Note: every value here is a machine-learned estimate of the named method's result; none was calculated or measured. Some random noise has been added.

In ML-estimated DFT-r2SCAN, the interfacial segregation energy (energy at the preferred interface site, taking the semiconductor interior as zero) associated with an interstitial Cl atom at the boundary between Si(001) and a film of Sn (remark: an idealized interface) is about -4.2 eV.
ML-estimated DFT-r2SCAN segregation energy (dopant energy at the best interface site minus that inside the semiconductor) for Ga on a host lattice site at the Zr2Si/Ge(001) interface (remark: an idealized interface): -0.3 eV.
For a single B interstitial at the interface of VSi2 on Si(110) (remark: an idealized interface), the best-site segregation energy (interface minus semiconductor interior) at the ML-estimated DFT-r2SCAN level of theory is -3.5 eV.
The predicted interfacial dopant segregation energy for Sb at a site normally held by Si at the interface of Si(110) with an overlayer of Ca (remark: an idealized interface), using ML-estimated DFT-r2SCAN, is about -1.8 eV.
Applied to Li at an interstitial site at the buried interface of Os-covered Si(001) (remark: an idealized interface), ML-estimated DFT-r2SCAN gives the interfacial segregation energy (energy at the preferred interface site, taking the semiconductor interior as zero) as -1.12 eV.
This section concerns an extra Ti atom between lattice sites at the plane of contact between LaSe and Si(111) (remark: an idealized interface), whose segregation energy (minimum dopant energy over interface sites minus its energy within the semiconductor) in ML-estimated DFT-r2SCAN is -1.2 eV.
Next is a single Nb interstitial where HfGe (FeB type) meets SiGe(001) (remark: an idealized interface), where ML-estimated DFT-r2SCAN puts the interfacial segregation energy at about -2.2 eV.
For the interfacial segregation energy (energy at the preferred interface site, taking the semiconductor interior as zero) of a single B interstitial at the Si(001) face beneath a layer of ZrOs (relaxed from COD 1523503) (remark: an idealized interface), ML-estimated DFT-r2SCAN yields -3.0 eV.
Note on one P atom in place of a host Ge atom at the plane of contact between Rh and Ge(001) (remark: an idealized interface): dopant segregation energy with ML-estimated DFT-r2SCAN is about -1.3 eV.
Within the ML-estimated DFT-r2SCAN approximation, the interfacial segregation energy (energy at the preferred interface site, taking the semiconductor interior as zero) for S at an interstitial site at an interface site in the TaC/Ge(110) stack (remark: an idealized interface) takes the value -2.6 eV.
According to ML-estimated DFT-r2SCAN, the solute segregation energy (energy with the dopant at its preferred interface site less that with it in the semiconductor) for the VGe2/Si(111) heterointerface hosting a single Bi atom replacing Si (remark: an idealized interface) equals about -1.5 eV.
What does ML-estimated DFT-r2SCAN give for the interface segregation energy (lowest-energy interface site minus semiconductor bulk site) of an interface between Mo3Ge and Ge(110) containing one vanadium atom in an interstitial position (remark: an idealized interface)? -2.8 eV.
